Learned estimates of DFT results for real and hypothetical materials

amorphous In49Ni22Te15Si14 oxide by ML-DFT (r2SCAN) (remark: a learned potential made the glass) -> static dielectric constant 13.6
glassy Ge0.46S0.26Se0.18Te0.1 by ML-DFT (r2SCAN) (remark: a learned potential made the glass) -> static dielectric constant 18.6
amorphous B84Mo8Zr5Na3 oxide by ML-DFT (r2SCAN) (remark: a learned potential made the glass) -> static dielectric constant 4.88
glassy Y0.43Ca0.42B0.15O1.29 by ML-DFT (r2SCAN) (remark: a learned potential made the glass) -> static dielectric constant 14.7
glassy Ba0.54Ta0.29Si0.11Nb0.06O1.64 by ML-DFT (r2SCAN) (remark: a learned potential made the glass) -> static dielectric constant 13.7
amorphous Si97Co3 oxide by ML-DFT (r2SCAN) (remark: a learned potential made the glass) -> static dielectric constant 3.82
glassy Y0.44Hf0.4Zr0.1Al0.06O1.75 by ML-DFT (r2SCAN) (remark: a learned potential made the glass) -> static dielectric constant 19.2
glassy silicon aluminum oxynitride (Al/(Si+Al) = 0.2, N/(N+O) = 0.59) by ML-DFT (r2SCAN) (remark: a learned potential made the glass) -> static dielectric constant 7.47
glassy ZnGaInOx (Zn:Ga:In = 53:26:21) by ML-DFT (r2SCAN) (remark: a learned potential made the glass) -> static dielectric constant 13.2
glassy W0.98Al0.02O2.97 by ML-DFT (r2SCAN) (remark: a learned potential made the glass) -> static dielectric constant 11.9
glassy Bi0.65Si0.35O1.68 by ML-DFT (r2SCAN) (remark: a learned potential made the glass) -> static dielectric constant 18.3
glassy silicon phosphorus oxynitride (P/(Si+P) = 0.05, N/(N+O) = 0.62) by ML-DFT (r2SCAN) (remark: a learned potential made the glass) -> static dielectric constant 6.84
glassy Te0.47Si0.24Zr0.17In0.12 by ML-DFT (r2SCAN) (remark: a learned potential made the glass) -> static dielectric constant 21.1
glassy Zn0.68Hf0.18Ti0.14O1.32 by ML-DFT (r2SCAN) (remark: a learned potential made the glass) -> static dielectric constant 16.9
amorphous Si45Al37Ca18 oxide by ML-DFT (r2SCAN) (remark: a learned potential made the glass) -> static dielectric constant 6.74
glassy Se0.77Sn0.13Sb0.06Ge0.04 by ML-DFT (r2SCAN) (remark: a learned potential made the glass) -> static dielectric constant 12.9
amorphous Sn53S41Ga6 oxide by ML-DFT (r2SCAN) (remark: a learned potential made the glass) -> static dielectric constant 9.8
glassy Hf0.72Li0.28O1.58 by ML-DFT (r2SCAN) (remark: a learned potential made the glass) -> static dielectric constant 17.4
amorphous Al47B39Mg14 oxide by ML-DFT (r2SCAN) (remark: a learned potential made the glass) -> static dielectric constant 6.62
glassy Hf0.78Nb0.17Si0.05O2.08 by ML-DFT (r2SCAN) (remark: a learned potential made the glass) -> static dielectric constant 18.9
glassy Si-C-N (28 at.% C and 6 at.% N, balance Si, ρ = 2.428 g/cm³) by ML-DFT (r2SCAN) (remark: a learned potential made the glass) -> static dielectric constant 15.6
glassy Ta0.77Ti0.23O2.39 by ML-DFT (r2SCAN) (remark: a learned potential made the glass) -> static dielectric constant 21.1
glassy Te0.66Si0.25S0.05Ge0.04 by ML-DFT (r2SCAN) (remark: a learned potential made the glass) -> static dielectric constant 12.1
glassy Si0.49H0.26Ti0.16B0.09 (ρ = 2.401 g/cm³) by ML-DFT (r2SCAN) (remark: a learned potential made the glass) -> static dielectric constant 18.4